- Ba<sub>4</sub>Ga<sub>3</sub>Re<sub>2</sub>N<sub>2</sub>O<sub>3</sub> [I4mm, No. 107]: ML-r2SCAN B<sub>0</sub> 87 GPa
- W<sub>7</sub>Cr [Im-3m, No. 229]: ML-r2SCAN B<sub>0</sub> 309 GPa
- Sr<sub>3</sub>PdCu [P2<sub>1</sub>/m, No. 11]: ML-r2SCAN B<sub>0</sub> 25.1 GPa
- Ni<sub>5</sub>Ag<sub>3</sub> [P4/mmm, No. 123]: ML-r2SCAN B<sub>0</sub> 153 GPa
- Tm<sub>6</sub>Ga<sub>2</sub>FeBi<sub>2</sub>Te<sub>9</sub> [P3m1, No. 156]: ML-r2SCAN+rVV10 B<sub>0</sub> 43.3 GPa
- Zr<sub>3</sub>Cu<sub>2</sub>S<sub>2</sub>O<sub>4</sub> [C2/m, No. 12]: ML-r2SCAN+rVV10 B<sub>0</sub> 125 GPa
- BaPtAs<sub>2</sub>O<sub>5</sub> [Pnma, No. 62]: ML-r2SCAN B<sub>0</sub> 38.7 GPa
- Ca<sub>2</sub>Pt<sub>3</sub>O<sub>8</sub> [Cmmm, No. 65]: ML-r2SCAN B<sub>0</sub> 150 GPa